Estimates for ideal, clean interfaces

| Formula | Functional | Remark | Work of separation [J/m²] |
|---|---|---|---|
| orthorhombic Co2Si(001) deposited on body-centered tetragonal In(001) | surrogate r²SCAN+rVV10 | - | 2.2 |
| tetragonal Ba2ZrO4(001) deposited on rhombohedral CuGaO2(01-12) | surrogate r²SCAN+rVV10 | - | 1 |
| cubic BaO(100) deposited on cubic PtP2(100) | surrogate r²SCAN+rVV10 | - | 1.3 |
| Fm-3m YH2(110) on P63/mmc AlTi4N3(0001) | surrogate r²SCAN+rVV10 | - | 2 |
| fcc Pd(111) deposited on orthorhombic ZnSb(001) | surrogate r²SCAN+rVV10 | this method failed a lab check: work of separation | 2.6 |
| Pbam Ru5Si3(110) on I4/mcm Hf2Ge(211) | surrogate r²SCAN+rVV10 | - | 4.3 |
| rhombohedral SrSn2As2(0001) deposited on fcc Al(110) | surrogate r²SCAN+rVV10 | - | 0.7 |
| cubic KCl(100) deposited on cubic ZrO2(111) | surrogate r²SCAN+rVV10 | - | 0.3 |